## Si2S3 (Pnma)
ML-r2SCAN results
electronic contribution to the dielectric constant from r2SCAN: 7.56